Estimates, from a fitted model

Importantly, the ML-estimated room-temperature resistivity of Sr3O is 15 μΩ cm.